ML estimates for materials that may not exist (not first-principles results).

When F3 Lu1 O9 S3 Tm2 (space group Pm, No. 6) is calculated with ML-r2SCAN shifted to the HSE06 gap, the refractive index at 589 nm is 1.75.
When H1 La2 Tb2 (space group P4/mmm, No. 123) is calculated with ML-r2SCAN+rVV10, the volume is 28.2 Å³ per atom.